Machine-learning estimates for possibly hypothetical materials (not calculations)

Compound	Theory	Remark	Static dielectric constant ε_0
melt-quenched amorphous P-Mg-Sb (32 at.% Mg and 25 at.% Sb, balance P)	ML-r²SCAN	a learned potential made the glass	18.4
amorphous Hf36Al36Si28 oxide	ML-r²SCAN	a learned potential made the glass	10.1
melt-quenched amorphous titanium indium zinc niobium oxide (In/(Ti+In+Zn+Nb) = 0.32, Zn/(Ti+In+Zn+Nb) = 0.12, Nb/(Ti+In+Zn+Nb) = 0.12)	ML-r²SCAN	a learned potential made the glass	23.0
melt-quenched amorphous Bi-S-Sn-Si (23 at.% S, 17 at.% Sn and 15 at.% Si, balance Bi)	ML-r²SCAN	a learned potential made the glass	31.0
amorphous Si41Sc38La21 oxide	ML-r²SCAN	a learned potential made the glass	13.3
melt-quenched amorphous tin germanium phosphorus oxide (Ge/(Sn+Ge+P) = 0.26, P/(Sn+Ge+P) = 0.05)	ML-r²SCAN	a learned potential made the glass	12.5
melt-quenched amorphous aluminum tellurium tantalum oxide (Te/(Al+Te+Ta) = 0.41, Ta/(Al+Te+Ta) = 0.14)	ML-r²SCAN	a learned potential made the glass	13.0
melt-quenched amorphous Si:H (49 at.% H, ρ = 1.936 g/cm³)	ML-r²SCAN	a learned potential made the glass	9.8